Q: What does ML-DFT-HSE06 give for the (010) surface of ordered CuTe0.5S1.5 (Cc, No. 9) (from the bulk band edges)?
A: The valence band maximum below the vacuum level is 5.7 eV.

Q: What does ML-r²SCAN+rVV10 with HSE06 band edges give for a Cr2AlC(0001) (P63/mmc)/InSe(0001) (P63/mmc) Schottky contact (remark: this method failed a lab check)?
A: The barrier height ΦBn is 0.6 eV.

Q: What does ML-r²SCAN+rVV10 give for a single vanadium impurity atom in Bi (R-3m, No. 166)?
A: The enthalpy of solution from the pure element is 1.7 eV.

Task: estimate the ML-r²SCAN+U result for F26Mg6Mo3O2V2 (P-1, No. 2).
Answer: hole effective mass 24 m_0

Q: What does ML-DFT-r2SCAN give for AlGeTa (F222, No. 22)?
A: The plasma frequency is 4.5 eV.

Q: What does ML-r²SCAN+rVV10 give for F25Li2Mg22N7 (Pmm2, No. 25)?
A: The average electron effective mass is 0.5 m_0.

Q: What does ML-DFT-r2SCAN give for the (0001) surface of Bi2Ge2La2MoO13 (P-3, No. 147) (from the bulk band edges)?
A: The valence band maximum below the vacuum level is 5.4 eV.

Task: estimate the ML-DFT-r2SCAN result for In3IrMo2Pb3S6 (P3m1, No. 156).
Answer: formation enthalpy -0.6 eV atom⁻¹

Q: What does ML-r²SCAN+rVV10 with HSE06 band edges give for the CaCrO4(100) (I41/amd)/LuNbO4(010) (C2/c) heterojunction?
A: The hole barrier from CaCrO4 into LuNbO4 is -0.2 eV.

Q: What does ML-RPBE give for the (110) surface of Au3In2Ni6 (P-1, No. 2)?
A: The ΔE_ads(HCOO) at the RPBE level is -0.8 eV.

Q: What does ML-DFT-HSE06 give for tellurium at the antimony position in Ga2Sb2Sr (P2/m, No. 10) (remark: further charges may be stable)?
A: The (+/0) thermodynamic transition level above the valence band edge is 0.4 eV.

Task: estimate the ML-r²SCAN+rVV10 result for a Ni(001) coating on matlockite-structured LaOBr(001) (remark: this method failed a lab check).
Answer: work of separation 0.7 J m⁻²

Q: What does ML-DFT-r2SCAN give for the (110) surface of B2Rh5Sc2Y (P4/mbm, No. 127)?
A: The surface energy σ is 2.1 J m⁻².

Q: What does ML-r²SCAN+rVV10 give for the (101) surface of CeAs2F12 (P-1) (from the bulk band edges)?
A: The valence band maximum below the vacuum level is 7.7 eV.

Task: estimate the ML-r²SCAN with hybrid band edges result for amorphous Sc0.6Zr0.4O1.7 on 4H-SiC (remark: a learned potential made the glass; this method failed a lab check).
Answer: electron barrier from 4H-SiC into Sc0.6Zr0.4O1.7 0.5 eV

Q: What does ML-r²SCAN+rVV10 give for amorphous hafnium titanium aluminum oxide (Hf0.42Ti0.3Al0.28O1.86) (remark: a learned potential made the glass)?
A: The formation energy per atom (E_form) is -3.5 eV atom⁻¹.